{"compound": "Ra(AsF6)F", "space_group": "P-1", "system": "evaluated at temperature T = 300 K", "method": "ML-r²SCAN", "κ_lat (grain size 100 nm) [W m⁻¹ K⁻¹]": 0.71}
{"compound": "SrCrSe2F", "space_group": "Ama2", "system": "evaluated at temperature T = 300 K", "method": "ML-r²SCAN", "κ_lat (grain size 100 nm) [W m⁻¹ K⁻¹]": 2.17}